These calculated values have been blurred a little, so none is exact.

Entry for a ZnxCd1−xTe (x = 0.25)/cadmium telluride heterostructure, (110) orientation, at the in-plane lattice constant of Hg0.4375Mg0.5625Te: approximate HSE06 with spin–orbit coupling VBO (Zn0.25Cd0.75Te − CdTe) = about -0.19 eV.
System: the interface between Sc3Fe and a-HfO2 (remark: a learned potential made the glass); functional: approximate r2SCAN meta-GGA; unrelaxed work of separation: 3.45 J/m^2.
As for the (B(Si)–B(Si)) defect complex in disilicon dinitride oxide (Cmc21) (remark: the host may rearrange around B_Si–B_Si(0)), the association energy (B(Si)× + B(Si)× -> (B(Si)-B(Si))×, > 0 is attractive) with approximate PBE0 comes out at about 1.01 eV.
In approximate HSE06 hybrid DFT, the association energy (neutral pair from neutral constituents, > 0 is attractive) associated with the (H(i)–Ti(In)) defect complex in bixbyite indium oxide is -0.1 eV.
Approximate HSE06 hybrid DFT association energy (neutral pair from neutral constituents, > 0 is attractive) for the (V(Si)–C(Si)) defect complex in 4H-silicon carbide (remark: C_Si–v_Si can rearrange into a lower defect; v_Si can rearrange into a lower defect): about 0.47 eV.
Based on approximate r2SCAN meta-GGA, the peak energy of the highest guest-atom jump for vacancy-assisted diffusion of substitutional carbon on oxygen sites in hexagonal lanthanum oxide (P-3m1, neutral charge state) is estimated at 1.1 eV.
The approximate r2SCAN meta-GGA prediction for the ΔE relative to the closest pair (lowest found, q = 0, d = 3.73 Å) of the (As(N)–Al(Ga)) defect complex in wurtzite gallium nitride is -0.35 eV.
The approximate r2SCAN+rVV10 with HSE06 band edges prediction for the VBO (MoSTe − BiOCl) of BiOCl on MoSTe (remark: unreliable, as it has next to no gap; this method failed a lab check: barrier for holes) is about 3.2 eV.
Our approximate HSE06 hybrid DFT estimate of the charge-state transition level (−1/0) referenced to the VBM for the (V(Mg)–F(O)) defect complex in magnesium oxide (Fm-3m) is about 0.7 eV.
System: a Σ17(410) grain boundary in Mo (structure 2) with C at interstitial sites 1 and 2 and substitutional O at the tight site; functional: approximate LDA (Quantum ESPRESSO, on a learned potential's structure); grain boundary segregation energy per defect: -2.16 eV.
The table lists the approximate r2SCAN with HSE06 band edges n-type Schottky barrier for CaAu5 on GaN(000-1) (remark: this method failed its lab check) as about 0.6 eV.
